- CuFe2Se2S [P21/c], (011) surface: ML-r²SCAN valence band maximum below the vacuum level 5.5 eV
- YMgNpO6 [P-31c], (10-12) surface: ML-r²SCAN valence band maximum below the vacuum level 6.5 eV
- (001)-oriented monoclinic Lu$_{3}$RhO$_{6}$ surface [P2$_{1}$/c]: ML-r²SCAN+rVV10 valence band maximum below the vacuum level 4.5 eV
- (001)-oriented monoclinic InRe$_{4}$C$_{14}$O$_{14}$Cl$_{3}$ surface [Pm]: ML-r²SCAN+rVV10 valence band maximum below the vacuum level 6.6 eV
- (010)-oriented orthorhombic Sb$_{2}$OSe$_{2}$ surface [Cmc2$_{1}$]: ML-r²SCAN valence band maximum below the vacuum level 5.1 eV
- (110)-oriented orthorhombic BaGeO$_{3}$ surface [C222$_{1}$]: ML-r²SCAN valence band maximum below the vacuum level 5.3 eV
- (010)-oriented orthorhombic NaCdAl$_{2}$As$_{3}$ surface [Ama2]: ML-r²SCAN valence band maximum below the vacuum level 4.5 eV
- (110)-oriented monoclinic BaSrCrF$_{7}$ surface [P2$_{1}$/c]: ML-r²SCAN+U valence band maximum below the vacuum level 6.2 eV
- (010)-oriented orthorhombic BaAg$_{2}$GeS$_{4}$ surface [I222]: ML-r²SCAN valence band maximum below the vacuum level 5.4 eV
- Mg3Ga6As8 [Pmm2], (001) surface: ML-r²SCAN valence band maximum below the vacuum level 4.9 eV
- (001)-oriented orthorhombic CrSI surface [Pmmn]: ML-r²SCAN+rVV10 valence band maximum below the vacuum level 5.9 eV
- (110)-oriented tetragonal CdGa$_{2}$S$_{4}$ surface [I$\bar{4}$2m]: ML-r²SCAN+rVV10 valence band maximum below the vacuum level 6.7 eV
- (100)-oriented monoclinic Ga$_{2}$Sn$_{2}$O$_{5}$ surface [C2/m]: ML-r²SCAN+rVV10 valence band maximum below the vacuum level 5.3 eV
- Ca2TeO5 [Pca21], (100) surface: ML-r²SCAN valence band maximum below the vacuum level 5.4 eV
- (110)-oriented orthorhombic In$_{3}$AsSe$_{2}$Te surface [Pmn2$_{1}$]: ML-r²SCAN+rVV10 valence band maximum below the vacuum level 5.6 eV
- (11$\bar{1}$)-oriented monoclinic LuTaO$_{4}$ surface [C2]: ML-r²SCAN+rVV10 valence band maximum below the vacuum level 6.4 eV